| Formula | Theory | Remark | Interfacial work of separation [J m-2] |
|---|---|---|---|
| Pmmn Cu3Sn(100) on P42/nmc ZrO2(101) | ML-r²SCAN+rVV10 | this method failed a lab check | 0.75 |
| trigonal La$_2$O$_3$(0001)/orthorhombic Ni$_2$Si(001) | ML-r²SCAN+rVV10 | this method failed a lab check | 1.69 |
| tetragonal W$_5$Si$_3$(100)/tetragonal Mo$_2$N(101) | ML-r²SCAN+rVV10 | this method failed a lab check | 4.41 |
| trigonal Si$_3$N$_4$(10$\bar{1}$0)/trigonal AlPO$_4$(0001) | ML-r²SCAN+rVV10 | this method failed a lab check | 3.27 |
| hexagonal YGa$_2$(11$\bar{2}$0)/hexagonal MgTe(11$\bar{2}$0), fit 3 | ML-r²SCAN+rVV10 | this method failed a lab check | 0.91 |
| hexagonal Co(0001)/orthorhombic TaVO$_5$(100) | ML-r²SCAN+rVV10 | this method failed a lab check | 0.94 |
| Fm-3m KF(100) on P-3m1 HfS2(0001) | ML-r²SCAN+rVV10 | this method failed a lab check | 0.20 |
| F-43m CdSe(100) on Fm-3m Cs2ZrCl6(110) | ML-r²SCAN+rVV10 | this method failed a lab check | 0.22 |